Output of a DFT surrogate for known or invented materials (not simulated directly)

[ML-r2SCAN meta-GGA] K14In4O13 in P21/c: average electron effective mass = 0.45 m₀
[ML-r2SCAN meta-GGA] NaCeAtO6 in C2: average electron effective mass = 4.9 m₀
[ML-r2SCAN meta-GGA] SrCaMnS3 in Pnma: average electron effective mass = 0.83 m₀
[ML-r2SCAN+rVV10, without spin-orbit coupling, over all directions] Sb2S3 in Pnma: average electron effective mass = 0.51 m₀